Machine-learning estimates, not calculations

zinc-blende BAs, Nb_B-Y_B complex
functional: ML-HSE06
remark: shallow levels aren't counted
ε(+1/0) referenced to the valence band edge: 1.12 eV

Si2N2O in Cmc21, nearest-neighbour pair of Te on the O sublattice and B at a site normally held by Si
functional: ML-estimated HSE06
remark: shallow levels aren't counted
thermodynamic +3/+1 level above the valence band: 0.49 eV

2H-MoS2, Sc at a Mo site beside Ge in place of one Mo atom
functional: ML-predicted HSE06
remark: shallow levels aren't counted
E(-2/-3) − E_VBM: 1.03 eV

HfO2 in P21/c, interstitially diffusing P carrying total charge +1, monoclinic
functional: ML-HSE06
long-range migration barrier: 2.38 eV

SiC in F4̄3m, vanadium hopping between interstitial positions, 3C, charge state +1
functional: ML-r2SCAN
migration barrier: 2.84 eV

CaF2 in Fm-3m, Ti_Ca-N_i pair
functional: surrogate HSE06
remark: shallow levels aren't counted
transition level for +2/+1 relative to the VBM: 2.8 eV

C in Fd-3m, Mg on C's site next to interstitial Cr
functional: ML-HSE06
neutral-state association energy: 7.06 eV

beta-Ga2O3 in C2/m, Cd on the Ga sublattice and a single Ge atom replacing Ga on neighbouring sites
functional: ML-estimated HSE06
pair binding energy for a Fermi level at mid-gap: 0.52 eV

wurtzite ZnO, nearest-neighbour pair of a single Ti atom replacing Zn and an extra H atom between lattice sites
functional: ML-estimated HSE06
complex binding energy for total charge +2: -0.58 eV

zinc-blende GaSb, interstitial B [0]
functional: estimated r2SCAN
rate-limiting migration barrier: 0.79 eV

quartz-type GeO2, Mo interstitial in charge state 0
functional: ML-predicted HSE06
migration barrier: 1.44 eV

alpha-quartz SiO2 in P3221, extra F atom between lattice sites and one Se atom in place of a host O atom on neighbouring sites
functional: ML-predicted HSE06
remark: shallow levels aren't counted
position of the +2/+1 level above the VBM: 0.36 eV